Properties predicted by machine learning for possibly hypothetical materials (not simulated directly).

Mn2BN (R3m)
functional: ML-DFT (PBEsol)
resistivity at 300 K: 49 μΩ cm

LiZnZrO4·H2O (Pna21)
functional: ML-HSE06 hybrid DFT
predicted band gap: 4.80 eV

PtV2O6 (C2/c), (021) surface
functional: ML-r2SCAN+U+rVV10
ionization potential: 6.71 eV

Ga0.92Si0.08O0.616N0.616 glass
functional: ML-r2SCAN+rVV10
remark: a learned potential made the glass
density: 5.11 g/cm³